# Output of a DFT surrogate (not first-principles results)

[ML-r²SCAN+rVV10] interface between CuPd(110) and Ti-terminated Ti3AlC2(0001) (remark: this method failed a lab check): work of separation W_sep = 4.85 J m⁻²
[ML-r²SCAN+rVV10] interface between Rh(111) and ZnWO4(010) (remark: this method failed a lab check): work of separation W_sep = 1.16 J m⁻²
[ML-r²SCAN+rVV10] interface between TiAl(101) and K-terminated KMgF3(001) (remark: this method failed a lab check): work of separation W_sep = 0.36 J m⁻²
[ML-r²SCAN+rVV10] interface between Sb(0001) and Ti-terminated Ti2SC(0001) (remark: this method failed a lab check): work of separation W_sep = 2.19 J m⁻²
[ML-r²SCAN+rVV10] interface between AgMg(110) and TiO2-terminated SrTiO3(001) (remark: this method failed a lab check): work of separation W_sep = 1.35 J m⁻²
[ML-r²SCAN+rVV10] interface between Nb(110) and WSi2(110) (remark: this method failed a lab check): work of separation W_sep = 4.72 J m⁻²
[ML-r²SCAN+rVV10] interface between Ag(111) and TaB(111) (remark: this method failed a lab check): work of separation W_sep = 2.57 J m⁻²
[ML-r²SCAN+rVV10] interface between RuAl(110) and TaN-terminated ε-TaN-type TaN(11−21) (remark: this method failed a lab check): work of separation W_sep = 3.46 J m⁻²
[ML-r²SCAN+rVV10] Ag(111) on LaOCl(001) (matlockite structure) (remark: this method failed a lab check): work of separation W_sep = 0.40 J m⁻²
[ML-r²SCAN+rVV10] interface between Rh(001) and TaN-terminated ε-TaN-type TaN(11−21) (remark: this method failed a lab check): work of separation W_sep = 4.23 J m⁻²
[ML-r²SCAN+rVV10] interface between Pd(111) and YVO4(110) (remark: this method failed a lab check): work of separation W_sep = 0.89 J m⁻²
[ML-r²SCAN+rVV10] Sc(0001) on Hf-ended SrHfO3(010) (orthorhombic perovskite structure) (remark: this method failed a lab check): work of separation W_sep = 2.09 J m⁻²